# ML estimates (not simulated directly)

At the ML-r²SCAN on a learned potential's paths level, Sc migration by the vacancy mechanism in Sc3MgRh2 (P4/mmm) (path: the easiest) shows a migration energy ΔE$_m$ of 0.83 eV.
According to ML-r²SCAN on a learned potential's paths, La migration by the interstitial mechanism in La3Cr2 (R-3) (path: the easiest) has a migration energy ΔE$_m$ of 0.32 eV.
According to ML-r²SCAN on a learned potential's paths, Zn vacancy hopping in ordered Cd$_{0.2}$Zn$_{0.8}$Te (R3m) (ion charge: 2, path: the easiest) has a migration energy ΔE$_m$ of 1.26 eV.
At the ML-HSE06 on a learned potential's paths level, Te migration by the interstitial mechanism in Cd7ZnTe8 (F-43m) (path: the easiest) shows a migration energy ΔE$_m$ of 0.27 eV.
At the ML-HSE06 on a learned potential's paths level, Se vacancy hopping in TlYSe$_2$ (R$\bar{3}$m) (ion charge: -2, path: the easiest) shows a migration energy ΔE$_m$ of 1.35 eV.
At the ML-HSE06 on a learned potential's paths level, Zn migration by the vacancy mechanism in MgZnP4 (P41) (charge: 3, path: the easiest) shows a migration energy ΔE$_m$ of 1.19 eV.
At the ML-HSE06 on a learned potential's paths level, O$_{i}$ migration in PrZrO$_3$ (Pnma) (ion charge: -2, path: the easiest) shows a migration energy ΔE$_m$ of 0.65 eV.
At the ML-r²SCAN on a learned potential's paths level, Cu vacancy hopping in Cu$_3$Pt (Fm$\bar{3}$m) (path: the easiest) shows a migration energy ΔE$_m$ of 0.72 eV.
According to ML-r²SCAN on a learned potential's paths, Pt$_{i}$ migration in LaPt (Cmcm) (path: the easiest) has a migration energy ΔE$_m$ of 0.63 eV.
According to ML-r²SCAN on a learned potential's paths, Li vacancy hopping in α-Li$_2$O (ion charge: 1, path: the easiest) has a migration energy ΔE$_m$ of 0.36 eV.
According to ML-r²SCAN+rVV10 on a learned potential's paths, Sn vacancy hopping in ordered Sn$_{0.5}$Ge$_{0.5}$N (R3m) (ion charge: 2, path: the easiest) has a migration energy ΔE$_m$ of 1.05 eV.
At the ML-r²SCAN on a learned potential's paths level, Co vacancy hopping in Fe$_6$CoRh (P$\bar{6}$2m) (path: the easiest) shows a migration energy ΔE$_m$ of 1.65 eV.
At the ML-r²SCAN on a learned potential's paths level, Ni migration by the vacancy mechanism in BaNiO2 (P3121) (charge: 2, path: the easiest) shows a migration energy ΔE$_m$ of 1.98 eV.
According to ML-r²SCAN on a learned potential's paths, Sr$_{i}$ migration in Sr$_3$SiO (Imma) (ion charge: 2, path: the easiest) has a migration energy ΔE$_m$ of 0.12 eV.
According to ML-HSE06 on a learned potential's paths, Sr vacancy hopping in SrCo$_2$Ta$_2$O$_9$ (Cmc2$_1$) (ion charge: 2, path: the easiest) has a migration energy ΔE$_m$ of 4.30 eV.
At the ML-r²SCAN+rVV10 on a learned potential's paths level, Tl migration by the interstitial mechanism in Tl3NbS4 (I-43m) (charge: 1, path: the easiest) shows a migration energy ΔE$_m$ of 0.06 eV.
At the ML-r²SCAN on a learned potential's paths level, Nb$_{i}$ migration in Sr$_{13}$Nb$_4$O$_{23}$ (C2) (ion charge: 2, path: the easiest) shows a migration energy ΔE$_m$ of 1.73 eV.
At the ML-r²SCAN on a learned potential's paths level, Au vacancy hopping in Pd$_4$Au$_3$Al (C2/m) (path: the easiest) shows a migration energy ΔE$_m$ of 0.87 eV.
According to ML-r²SCAN on a learned potential's paths, La vacancy hopping in LaRuAs (P6$_3$/mmc) (path: the easiest) has a migration energy ΔE$_m$ of 1.83 eV.
At the ML-r²SCAN on a learned potential's paths level, Ca migration by the vacancy mechanism in Ca4B6O13 (I-43m) (charge: 2, path: the easiest) shows a migration energy ΔE$_m$ of 1.61 eV.
According to ML-r²SCAN on a learned potential's paths, Ni vacancy hopping in Ac$_2$Sc$_2$NiGe$_7$ (Cm) (path: the easiest) has a migration energy ΔE$_m$ of 1.70 eV.
At the ML-r²SCAN on a learned potential's paths level, O vacancy hopping in corundum-type Co$_4$Nb$_2$O$_9$ (ion charge: -2, path: the easiest) shows a migration energy ΔE$_m$ of 0.89 eV.
According to ML-r²SCAN+rVV10 on a learned potential's paths, Cl$_{i}$ migration in Ba$_5$As$_3$Cl (R3m) (ion charge: -1, path: the easiest) has a migration energy ΔE$_m$ of 0.68 eV.
According to ML-r²SCAN on a learned potential's paths, O migration by the interstitial mechanism in Ba3Sn2O7 (Cmcm) (path: the easiest) has a migration energy ΔE$_m$ of 1.23 eV.